Values estimated by a neural network for known or invented materials:

crystal & symmetry & method & magnitude of the hydrostatic piezoelectric coefficient d_h [pC/N] \\
\hline
orthorhombic neodymium copper oxide (Nd₃CuO₆) & Cmc2₁ & ML-r²SCAN and HSE06 & 1.2 \\